Estimated by a model fitted to DFT

crystal, space group, system, functional, remark, result
beta-Si3N4, P63/m, Li on Si's site next to Ti on Si's site, surrogate DFT-HSE06, shallow levels aren't counted, transition level ε(2-/3-) measured from the VBM 2.41 eV
fluorite calcium fluoride, -, (Hᵢ + Oᵢ) complex, ML-predicted DFT-HSE06, shallow levels aren't counted, transition level ε(0/-) measured from the VBM 3.65 eV
silicon, -, (Crᵢ + Fᵢ) complex, ML-DFT-HSE06, shallow levels aren't counted, transition level ε(2+/0) measured from the VBM 0.24 eV
monoclinic hafnium oxide, "P2₁/c, #14", (Cuᵢ + Fᵢ) complex, ML-DFT-HSE06, shallow levels aren't counted, transition level ε(0/2-) measured from the VBM 5.06 eV
InGaZnO4, P2/m, "Hf on Ga's site next to W on In's site, an ordered alloy", ML-DFT-HSE06, shallow levels aren't counted, transition level ε(3+/2+) measured from the VBM 2.32 eV
β-gallium oxide, "C2/m, #12", (C_O + Fe_Ga) complex, surrogate DFT-HSE06, shallow levels aren't counted, transition level ε(0/-) measured from the VBM 3.59 eV
sapphire (alumina), -, (Zn_Al + Oᵢ) complex, ML-DFT-HSE06, shallow levels aren't counted, transition level ε(-/3-) measured from the VBM 4.65 eV
baddeleyite (zirconia), -, (Se_O + Coᵢ) complex, ML-predicted DFT-HSE06, shallow levels aren't counted, transition level ε(0/-) measured from the VBM 4.71 eV
quartz (silica), "P3₂21, #154", (B_Si + Sr_Si) complex, estimated DFT-HSE06, shallow levels aren't counted, transition level ε(2+/+) measured from the VBM 0.15 eV
bixbyite In2O3, Ia-3, Ga on In's site next to Na on In's site, ML-estimated DFT-HSE06, shallow levels aren't counted, transition level ε(+/0) measured from the VBM 0.47 eV
diamond (carbon), -, (V_C + Liᵢ) complex, estimated DFT-HSE06, shallow levels aren't counted, transition level ε(-/2-) measured from the VBM 4.87 eV
CuAu-I ordered In₀.₅Ga₀.₅As, "P-4m2, #115", "(Al_In + Na_In) complex, long-range-ordered alloy", estimated DFT-HSE06, shallow levels aren't counted, transition level ε(0/-) measured from the VBM 0.03 eV
2H-WSe2, P63/mmc, K on W's site next to Nb on W's site, ML-DFT-HSE06, shallow levels aren't counted, transition level ε(0/-) measured from the VBM 0.55 eV
4H-silicon carbide, -, (Cr_C + V_C) complex, estimated DFT-HSE06, shallow levels aren't counted, transition level ε(-/2-) measured from the VBM 2.84 eV
Si2N2O, Cmc21, Mg on Si's site next to Ta on Si's site, ML-estimated DFT-HSE06, shallow levels aren't counted, transition level ε(+/0) measured from the VBM 0.9 eV
wurtzite beryllium oxide, -, (N_O + V_O) complex, surrogate DFT-HSE06, shallow levels aren't counted, transition level ε(+/0) measured from the VBM 4.81 eV
indium phosphide, -, (Ga_P + Liᵢ) complex, ML-DFT-HSE06, shallow levels aren't counted, transition level ε(+/0) measured from the VBM 0.55 eV
alpha-quartz germanium dioxide, "P3₁21, #152", (S_O + V_O) complex, ML-DFT-HSE06, shallow levels aren't counted, transition level ε(3+/2+) measured from the VBM 0.28 eV
gallium nitride, -, (C_Ga + Te_N) complex, ML-predicted DFT-HSE06, shallow levels aren't counted, transition level ε(+/0) measured from the VBM 3.07 eV
h-boron nitride, "P6₃/mmc, #194", (C_B + Zr_B) complex, estimated DFT-HSE06, shallow levels aren't counted, transition level ε(0/-) measured from the VBM 4.55 eV
anatase titanium dioxide, -, (Ba_Ti + Fᵢ) complex, ML-predicted DFT-HSE06, shallow levels aren't counted, transition level ε(-/3-) measured from the VBM 1.88 eV
rutile SnO2, P42/mnm, In on Sn's site next to Si on Sn's site, ML-DFT-HSE06, shallow levels aren't counted, transition level ε(0/-) measured from the VBM 1.04 eV
wurtzite AlN, P63mc, Hf on Al's site next to Nb on Al's site, ML-estimated DFT-HSE06, shallow levels aren't counted, transition level ε(-/2-) measured from the VBM 5.49 eV
zinc-blende GaAs, F-43m, F on As's site next to Mg on Ga's site, ML-estimated DFT-HSE06, shallow levels aren't counted, transition level ε(+/0) measured from the VBM 0.95 eV